| compound | symmetry | method | remark | result |
|---|---|---|---|---|
| interface of GaAs with Al₀.₈₁₂₅Ga₀.₁₈₇₅P, pseudomorphic on GaP(001) | - | ML-HSE06 + spin-orbit coupling | this method failed a lab check | electron barrier from GaAs into Al₀.₈₁₂₅Ga₀.₁₈₇₅P -0.43 eV |
| Li₃Hg₅Bi | P-62m, No. 189 | ML-GW (G0W0 from HSE06) | - | predicted bandgap energy 0.12 eV |